NaNd3GeS7 (11-22) surface (P63, #173); ML-r²SCAN+rVV10 (remark: 4f levels left out); ionization potential: 5.24 eV
ruthenium disulfide (RuS2) (Pbca, #61), (100)-oriented surface; ML-r²SCAN; ionization potential: 5.16 eV